Task: estimate the ML-DFT (r2SCAN) result for Y2GaAl3 (space group Pmm2, No. 25).
Answer: solar absorptance at zero transmittance 45.5 %

Task: estimate the ML-r²SCAN+rVV10 result for PtSbPS4 (space group P21/m).
Answer: electron DOS mass m_de 1.00 m0